{"compound": "amorphous SiZnON (38.8 at.% Si, 2.5 at.% Zn, 15.8 at.% O and 42.9 at.% N)", "method": "ML-r2SCAN with HSE06's shift", "remark": "a learned potential made the glass; this method failed a lab check", "estimated optical band gap E_g from the Tauc plot [eV]": 4.6}
{"compound": "GaCo12Pt2", "space_group": "I4/m", "system": "Co migration by the vacancy mechanism, path: the easiest", "method": "ML-r2SCAN on a learned potential's paths", "E_m [eV]": 1.0}
{"compound": "strontium hafnate/Sr0.5Pb0.5Sn0.75Ti0.25O3 (substrate: SrHfO3(001))", "method": "an ML model of a dielectric-dependent hybrid+SOC", "remark": "this method failed a lab check", "conduction band offset (Sr0.5Pb0.5Sn0.75Ti0.25O3 relative to SrHfO3) [eV]": -1.5}
{"compound": "Sr3ZnS4", "space_group": "P-43m", "method": "ML-r²SCAN", "estimated band gap E_g [eV]": 2.5}